Machine-learning estimates, not calculations

Zr$_{5}$Al$_{3}$C(10-10)/ScPt$_{3}$(110) junction | ML-estimated r2SCAN+rVV10 | ideal work of separation: 4.8 J m⁻²
Nb(110)/TiSi-terminated Mn5Si3-type Ti$_{5}$Si$_{3}$(0001) interface | ML-estimated r2SCAN+rVV10 (remark: this method has passed no lab check, and failed one on pairs that react) | ideal work of separation: 4 J m⁻²
Mo(110) on CaMoO4(001) (scheelite structure) | ML-estimated r2SCAN+rVV10 (remark: this method failed a lab check: a work of adhesion's change between two substrates) | ideal work of separation: 1.8 J m⁻²
MoP$_{2}$(111)/TaN(10-11) [P-6m2] junction | ML-estimated r2SCAN+rVV10 | ideal work of separation: 4 J m⁻²
Ni(100)/RhSi(100) junction | ML-estimated r2SCAN+rVV10 | ideal work of separation: 4.6 J m⁻²
Fm-3m Pt(110) on Pnna SnWO4(010) | ML-estimated r2SCAN+rVV10 (remark: this method failed a lab check: work of separation) | ideal work of separation: 1.4 J m⁻²
Fm-3m NaBr(100) on P42/mnm CoF2(110) | ML-estimated r2SCAN+rVV10 | ideal work of separation: 0.5 J m⁻²
InF$_{3}$(01-12)/Nb$_{2}$O$_{5}$(100) junction | ML-estimated r2SCAN+rVV10 | ideal work of separation: 1.2 J m⁻²
P42/mnm RuO2(110) on Pm-3m CsCl(110) | ML-estimated r2SCAN+rVV10 (remark: this method failed a lab check: work of separation) | ideal work of separation: 0.7 J m⁻²
Rh(111)/MnP-type NiGe(011) interface | ML-estimated r2SCAN+rVV10 (remark: this method has passed no lab check, and failed one on pairs that react) | ideal work of separation: 3.3 J m⁻²
Al(001)/Nb-terminated 211 MAX-type Nb$_{2}$AlC(0001) interface | ML-estimated r2SCAN+rVV10 (remark: this method has passed no lab check, and failed one on pairs that react) | ideal work of separation: 4.3 J m⁻²
Na(110)/Li$_{2}$PdO$_{2}$(001) junction | ML-estimated r2SCAN+rVV10 (remark: this method failed a lab check: work of separation) | ideal work of separation: 0.8 J m⁻²
I4/mmm MoSi2(001) on I41/amd WB(112) | ML-estimated r2SCAN+rVV10 | ideal work of separation: 3.6 J m⁻²
Pb(001) on BaWO4(101) (scheelite structure) | ML-estimated r2SCAN+rVV10 (remark: this method failed a lab check: a work of adhesion's change between two substrates) | ideal work of separation: 0.3 J m⁻²
CoGe$_{2}$(110)/YPt$_{3}$(100) junction | ML-estimated r2SCAN+rVV10 | ideal work of separation: 3.9 J m⁻²
CdTe(100)/monoclinic ZrO$_{2}$(11-1) junction | ML-estimated r2SCAN+rVV10 | ideal work of separation: 0.4 J m⁻²
Pm-3m ZrRu(111) on F-43m BN(111)B | ML-estimated r2SCAN+rVV10 (remark: this method failed a lab check: work of separation) | ideal work of separation: 4.4 J m⁻²
W$_{5}$Si$_{3}$(110)/TaP(001) junction | ML-estimated r2SCAN+rVV10 | ideal work of separation: 5.2 J m⁻²
Zr$_{2}$InN(0001)/ScAl$_{3}$N$_{4}$(010) [wurtzite (11-20)] junction | ML-estimated r2SCAN+rVV10 (remark: this method failed a lab check: work of separation) | ideal work of separation: 2.6 J m⁻²
Nb$_{2}$AlC(10-10)/MgF$_{2}$(100) junction | ML-estimated r2SCAN+rVV10 (remark: this method failed a lab check: work of separation) | ideal work of separation: 0.7 J m⁻²
CrB$_{4}$(001)/ZnPtF$_{6}$(01-12) junction | ML-estimated r2SCAN+rVV10 (remark: this method failed a lab check: work of separation) | ideal work of separation: 2 J m⁻²
CoSb$_{3}$(110)/CuInTe$_{2}$(110) junction | ML-estimated r2SCAN+rVV10 | ideal work of separation: 1.2 J m⁻²
Ir(110)/YPt$_{2}$(100) junction | ML-estimated r2SCAN+rVV10 | ideal work of separation: 4.5 J m⁻²
Sr$_{3}$BiN(110)/Lu$_{2}$WO$_{6}$(001) junction | ML-estimated r2SCAN+rVV10 | ideal work of separation: 1.7 J m⁻²